* Zn$_{5}$Co$_{8}$Ge$_{12}$Ru$_{5}$ (No. 107): ML-DFT (r2SCAN) phonon-limited resistivity at 300 K 29.1 μΩ cm